Machine-learning estimates, not calculations

ML-predicted HSE06 run on HfO2 in P21/c, -1 state of interstitial Al atoms, monoclinic finished: diffusion barrier = 2.23 eV
surrogate r2SCAN run on ZnTe, Mn_int with charge 0, zinc-blende finished: diffusion barrier = 0.48 eV
ML-HSE06 run on LiTaO3 in R3c, vacancy-assisted As on O sites (with V_O) [-1], rhombohedral finished: migration energy = 3.62 eV
surrogate r2SCAN run on 3C-SiC, Na on the C site paired with a C vacancy with charge -1 finished: migration barrier = 4.99 eV
ML-estimated HSE06 run on GaP, 0 state of diffusing S interstitials, zinc-blende finished: hopping barrier for long-range diffusion = 1.08 eV
surrogate DFT-HSE06 run on zircon-type ZrSiO4 in I41/amd, no. 141, migration of the vanadium interstitial, q = +3 finished: migration barrier = 0.65 eV
ML-r2SCAN run on AlN in P63mc, interstitial Ti atoms [+3], wurtzite finished: energy barrier for diffusion (excluding formation) = 2.03 eV
ML-predicted r2SCAN run on bixbyite Y2O3, W(Y) diffusing via V(Y) in the 0 charge state finished: hopping barrier for long-range diffusion = 3.26 eV
ML-HSE run on HfSiO4 in I41/amd, interstitial vanadium diffusion, zircon-type, q = 0 finished: migration barrier = 0.85 eV
ML-r2SCAN run on GaSb in F-43m, Ru(i) with charge 0, zinc-blende finished: migration barrier = 0.77 eV
estimated r2SCAN run on garnet Y3Al5O12, Ge_i with charge 0 finished: migration barrier = 0.59 eV
ML-predicted HSE06 run on CaF2, Cl on the F site paired with a F vacancy in charge state -1, fluorite-type finished: migration enthalpy = 2.9 eV